Estimates, from a fitted model

# ML-estimated fundamental gap [electron volts]; ML-estimated Debye temperature [K]; ML-estimated room-temperature thermal conductivity [W/(m K)]; ML-estimated formation enthalpy [eV/atom]; ML-estimated bulk modulus K [GPa]
ErSr4Ta2N7 2.09, 370, 1.98, -1.40, 110
MgTl4Ge2Se6 1.51, 140, 0.355, -0.54, 26
BiZrO3 2.52, 350, 1.87, -2.55, 130
SrGeN2 3.36, 400, 6.8, -0.79, 120
Zn0.95Ni0.05Bi2O4 2.55, 250, 1.54, -1.36, 60
LaRhTeO6 2.52, 380, 4.55, -1.99, 130
SmMg2AlTe5 1.49, 200, 0.84, -1.09, 36
Al4Mn3I6H12O30 3.29, 350, 1.23, -1.40, 47
KTb2Ag3O5 2.93, 260, 2.29, -2.08, 90
Mg0.9Ca2.1N2 2.38, 510, 4.57, -0.94, 90
Na0.02Ce0.98OSbSe2 0.62, 210, 0.74, -1.78, 64
GaAs3N3Cl9 (Pmn21) 3.68, 160, 1.10, -0.56, 11
RbTb0.9Gd0.1Se2 2.92, 210, 1.63, -1.97, 39
Sr6S5O 4.04, 310, 4.12, -2.50, 58
cesium zirconium iodide (Cs2ZrI6) 2.30, 110, 0.463, -1.47, 11
Co0.25Ni0.75Se2 0.34, 300, 2.57, -0.35, 80
Zn0.97Mn0.03WN2 1.43, 460, 15.4, -0.46, 270
Zn2P1.88As0.12O7 5.83, 480, 2.88, -2.29, 90
NdNb(TeO4)2 3.41, 330, 1.18, -2.27, 67
Ga1.92Zn0.08O3 4.98, 550, 9.2, -2.25, 190
SrLiPSe4 2.59, 210, 1.17, -1.11, 29
Hf0.98Zr0.02SeTe 0.44, 180, 2.60, -1.21, 35
MnF2.8Al0.2 7.16, 420, 2.42, -3.15, 80
K2MoSe4 1.76, 150, 1.09, -0.87, 15